- Al0.64Sr0.23Hf0.09Si0.04O1.45 glass: ML-r2SCAN+rVV10 (remark: a learned potential made the glass) formation energy -3.32 eV per atom
- Pd4Ni2Li3 (C2/m): ML-r²SCAN modulus of rigidity 40.5 GPa
- Ag4GeSiSe2 (P2/c): ML-r2SCAN+rVV10 plasma frequency 1.63 eV
- SnZn2Ti (P4/mmm): ML-r²SCAN modulus of rigidity 61 GPa
- Ag3Ba2Ge (P-3): ML-r²SCAN orientation-averaged linear expansion coefficient α(300 K) 18.2 ×10⁻⁶ K⁻¹
- Ta3Al2BiO12 (I-4): ML-HSE predicted energy band gap 4.38 eV
- Np2KCs3Te6 (C2/m): ML-GW (G₀W₀@r2SCAN) predicted energy band gap 1.59 eV
- β-(Al0.75Ga0.25)2O3/β-Ga2O3 interface (substrate: β-Al0.25Ga1.75O3(001)): an ML model of a dielectric-dependent hybrid + spin-orbit coupling (remark: this method failed a lab check) conduction band discontinuity ΔEc (positive if higher in β-Ga2O3) -1.31 eV
- TiAl4O8 (C2/m), point defect N_O: ML-r2SCAN with HSE06 band edges (remark: further charges may be stable) (0/-) CTL above the VBM 1.91 eV
- Ta0.92P0.08O2.5 glass: ML-r2SCAN+rVV10 (remark: a learned potential made the glass) formation energy -2.97 eV per atom
- Si0.83Hf0.17O2 glass: ML-r²SCAN (remark: a learned potential made the glass) static relative permittivity 5.04
- Sn0.61Mg0.39O1.61 glass: ML-r2SCAN+rVV10 (remark: a learned potential made the glass) elastic modulus (E) 130 GPa
- P6222 CrSi2(10-10) on P2/c InTaO4(010): ML-r2SCAN+rVV10 with HSE06 band edges valence band discontinuity ΔEv (positive if higher in CrSi2) 3.92 eV
- magnesium in silver at 800 K: ML-r²SCAN grain-boundary segregation free energy ΔG_seg -0.13 eV
- AlInZn2Y4 (R-3m): ML-r²SCAN predicted energy band gap 0.00 eV
- PdPt3Sn4 (P-3m1): ML-r²SCAN bulk resistivity at room temperature 10.1 μΩ-cm
- CuZr4Ge (P4/mcc), (111)-oriented surface: ML-r²SCAN vacuum work function 3.64 eV
- BaPbTi2Al4O12 (R32): ML-r²SCAN isotopically pure average lattice thermal conductivity at room temperature (r2SCAN, BTE) 3.8 W m⁻¹ K⁻¹
- Mo2AgTmO8 (P2/c): ML-r²SCAN ΔHf -2.32 eV per atom
- Mg5RuIr4 (P4/mmm): ML-r²SCAN ΔHf -0.23 eV per atom
- non-crystalline Ni0.74Ta0.07Co0.04C0.15: ML-r²SCAN (remark: a learned potential made the glass) formation energy 0.09 eV per atom
- Al3LaC3 (P6_3mc), (10-10)-oriented surface: ML-r²SCAN ionization potential (IP) 3.46 eV
- CaZnSe2 (Pmc21), La on Ca's site: ML-DD-RSH-CAM (remark: further charges may be stable) (+/0) CTL above the VBM 3.29 eV
- 1L MoSe2 contacted by Nb2CS2: ML-r2SCAN+rVV10 with HSE06 band edges (remark: this method failed a lab check) barrier height ΦBn 1.64 eV